None of the values below was calculated or measured; each is a machine-learned estimate of what the named method would yield. Some random noise has been added.

System: Be occupying one Ge site where TaSi2 meets Ge(111) (remark: an idealized interface); functional: ML-predicted r2SCAN; interfacial segregation energy (energy at the preferred interface site, taking the semiconductor interior as zero): -0.4 eV.
This section concerns the Yb (fcc)/Si(001) heterointerface hosting one Ru atom in an interstitial position (remark: an idealized interface), whose best-site segregation energy (interface minus semiconductor interior) in ML-predicted r2SCAN is about -1.8 eV.
For an interstitial Co atom at the junction of Nb and SiGe(001) (remark: an idealized interface), we find the ML-predicted r2SCAN minimum segregation energy (interface minus semiconductor interior, at the most favourable site) to be -3.0 eV.
The ML-predicted r2SCAN prediction for the interfacial dopant segregation energy of C on the Si sublattice at the Si(110) face beneath a layer of Cu (remark: an idealized interface) is -0.1 eV.
